ML-r²SCAN+rVV10 gives trigonal cesium lithium sodium arsenide (CsLiNaAs) [P-3m1, #164] an electron effective mass of 0.190 m_e.
ML-r2SCAN meta-GGA gives tetragonal GeAs2Se [I-4m2, #119] a predicted VBM–CBM gap of 0.00 eV.